Surrogate-model predictions

Within ML-predicted r²SCAN+rVV10, TaRu(110) [P4/mmm]/HfRu(100) [Pm-3m] is found to have a work of separation of 5.47 J/m².